Estimates, from a fitted model

For each compound: ML-estimated refractive index; ML-estimated Debye θ [kelvin]
RuH3CO5: 1.90 360
I4SeCl4O2: 2.38 120
Sr2Zn2SnP4: 3.35 320
Cs2Co2Se3O12: 1.68 260
GaRhSe2O: 3.30 250
La2O12ScTi4: 2.31 520
As3Ga4Se: 3.27 320
TiO3: 2.24 530